Surrogate-model predictions for possibly hypothetical materials (not simulated directly)

| Compound | Space group | Functional | Result |
|---|---|---|---|
| tetragonal K₂MgH₄(001)/tetragonal HfSiO₄(110) heterojunction | - | ML-r2SCAN+rVV10 with HSE06 band edges | valence band offset (K₂MgH₄ relative to HfSiO₄) 4.0 eV |
| LaPt3Be2 | P6/mmm | ML-DFT-r2SCAN | bulk modulus 168 GPa |
| SrAl₂InSn | Cmmm | ML-DFT-r2SCAN | G-modulus 17 GPa |
| NaYSi₂O₆ | C2/c | ML-DFT-HSE06 | electronic dielectric constant 2.7 |